Properties predicted by machine learning for materials that may not exist:

We ran an ML model of a dielectric-dependent hybrid+SOC on the β-Ga₂O₃/β-(Al₀.₇₅Ga₀.₂₅)₂O₃ heterojunction, (010) orientation, at the in-plane lattice constant of β-Al₀.₇₅In₀.₅Ga₀.₇₅O₃ (remark: this method failed a lab check) and found that its CBM of the second layer relative to the first layer is 1.4 eV.
When interstitial S in PbO (P4/nmm) (in the growth that favours it most) is calculated with ML-r²SCAN+rVV10 with HSE06 band edges (remark: further charges may be stable), the formation energy for E_F in the middle of the band gap is 2.8 eV.
We ran ML-HSE06+SOC on the AlGaN (68.75% Al)/AlInN (37.5% Al) heterojunction, (0001) orientation, at the in-plane lattice constant of Al₀.₃₇₅Ga₀.₆₂₅N (remark: this method failed a lab check) and found that its VBM of the first layer relative to the second layer is -0.8 eV.
We ran ML-r²SCAN+rVV10 on CeTiNiAs₃ (No. 122) and found that its plasma energy is 2.1 eV.
We ran ML-r²SCAN+rVV10 with HSE06 band edges on antisite In on the Se sublattice in AgInSe₂ (silver indium selenide) (No. 122) (remark: further charges may be stable) and found that its charge-state transition level (0/−1) referenced to the VBM is 1.1 eV.
We ran ML-r²SCAN+rVV10 on 1T-PdTe₂(0001) on orthorhombic GeS(100), coincidence cell 2 (remark: this method failed a lab check) and found that its work of separation is 0.4 J/m².
When InNb₃O₈ (No. 2) is calculated with ML-r2SCAN, the ΔH_f is -2.6 eV atom⁻¹.
We ran ML-r2SCAN on the (010) surface plane of Ti₉InSn₃C₅ (No. 6) and found that its surface energy γ is 1.6 J/m².
We ran ML-r²SCAN, without spin-orbit coupling, averaged at 300 K, over all directions on Y4As2S3 (P2/m) and found that its avg. m_h* is 0.5 m0.
When amorphous Ga–As–Se (8 at.% Ga, 26 at.% As and 66 at.% Se) is calculated with ML-r²SCAN+D3 (remark: a learned potential made the glass), the per-atom formation energy is -0.1 eV atom⁻¹.
We ran ML-r²SCAN+rVV10 on Cs₂Rb₁₅GaCu₄I₁₈ (No. 2) and found that its G is 6 GPa.
We ran ML-HSE06 on ZnRe2O6 (P42/mnm) and found that its estimated electronic band gap is 0.6 eV.
We ran ML-r2SCAN on the (112̄0) surface plane of MgB₂Sn (No. 194) and found that its surface energy γ is 0.9 J/m².
When Ca₈Mg₁₈Zn₆SiRh₃ (No. 186) is calculated with ML-r2SCAN, the G is 24 GPa.
When the crystalline MoLuC₂/a-HfO₂ interface is calculated with ML-r2SCAN (remark: a learned potential made the glass), the unrelaxed interfacial separation energy per unit area is 2.4 J/m².
When hexagonal MoN(112̄0)/cubic BAs(110) is calculated with ML-r²SCAN+rVV10 with HSE06 band edges (remark: this method failed a lab check), the electron injection barrier is 1.3 eV.
When RbC₆O₂Br₄ (No. 19) (at 300 K) is calculated with ML-r2SCAN, the lattice thermal conductivity without isotope scattering is 0.6 W/(m K).
When the (001) surface of NaHgF3 (Pnma) is calculated with ML-r2SCAN, the valence band maximum below the vacuum level is 7.1 eV.
When YCo₂Te (No. 63) is calculated with ML-r²SCAN+rVV10, the estimated electronic band gap is 0.0 eV.
We ran ML-r²SCAN+rVV10 with HSE06 band edges on Ca on Er's site in CsErCdTe3 (Cmcm) (in the growth that favours it most) (remark: further charges may be stable) and found that its formation energy for E_F in the middle of the band gap is -0.3 eV.
When C2/c Y2SiO5(10-1) on Pm-3m BaSnO3(100) is calculated with ML-r²SCAN+rVV10 with HSE06 band edges, the VBM of the film relative to the substrate is -0.2 eV.
When amorphous Hf₀.₄₇Ta₀.₂₉P₀.₂₄Ox is calculated with ML-r²SCAN+rVV10 (remark: a learned potential made the glass), the energy of formation ΔE_f is -3.2 eV atom⁻¹.
When Cu in dilute solid solution in Co (cobalt) (No. 194) is calculated with ML-r2SCAN, the enthalpy of solution from the pure element is 0.4 eV.
When the Pb₂Sb₂S₅ bilayer is calculated with ML-r²SCAN+rVV10 (remark: this method failed a lab check), the work of separation is 0.30 J/m².